Estimated by a model fitted to DFT

Immm V3B4(001) on P42/mnm GeO2(100) was studied in surrogate r2SCAN+rVV10 (remark: this method failed a lab check: work of separation), where its work of separation equals 3.55 J/m^2. P6/mmm ZrB2(0001) on I41/a CaWO4(001) was studied in surrogate r2SCAN+rVV10 (remark: this method failed a lab check: work of separation), where its work of separation equals 1.98 J/m^2. PtSi (011)/MnS (100) was studied in surrogate r2SCAN+rVV10 (remark: this method failed a lab check: work of separation), where its work of separation equals 1.14 J/m^2. Pt3Si (11-1)/TaIr3 (111) was studied in surrogate r2SCAN+rVV10, where its work of separation equals 4.8 J/m^2. TiAl3 (101)/PdCoO2 (0001) was studied in surrogate r2SCAN+rVV10, where its work of separation equals 5.26 J/m^2. Pd2B (101)/CaPtF6 (01-12) was studied in surrogate r2SCAN+rVV10 (remark: this method failed a lab check: work of separation), where its work of separation equals 0.7 J/m^2. Within surrogate r2SCAN+rVV10, W5Si3 (110)/MgV2O6 (10-1) (remark: this method failed a lab check: work of separation) is found to have a work of separation of 2.38 J/m^2. Ca2GeO4 (010)/BeSe (110) was studied in surrogate r2SCAN+rVV10, where its work of separation equals 1.59 J/m^2. Cr2AlC (0001)/Co2MnGe (100) was studied in surrogate r2SCAN+rVV10, where its work of separation equals 5.58 J/m^2. Th (110)/TaNi3 (010) was studied in surrogate r2SCAN+rVV10, where its work of separation equals 4.27 J/m^2. Within surrogate r2SCAN+rVV10, Cu2O (111)/Ba3Nb2O8 (0001) is found to have a work of separation of 0.64 J/m^2. Within surrogate r2SCAN+rVV10, NiAl (110) in contact with B-type pentoxide-type Nb2O5 (111) (remark: this method failed a lab check: a work of adhesion's change between two substrates) is found to have a work of separation of 1.07 J/m^2. Ti (10-10)/Pt5Se4 (001) was studied in surrogate r2SCAN+rVV10, where its work of separation equals 3.65 J/m^2. Within surrogate r2SCAN+rVV10, NbTe2 (20-1)/Cu2WS4 (001) (remark: this method failed a lab check: work of separation) is found to have a work of separation of 0.25 J/m^2. Within surrogate r2SCAN+rVV10, TaNi2 (112)/cubic GaN (110) (remark: this method failed a lab check: work of separation) is found to have a work of separation of 3.69 J/m^2. KErS2 (0001)/ZnSe (110) was studied in surrogate r2SCAN+rVV10, where its work of separation equals 0.23 J/m^2.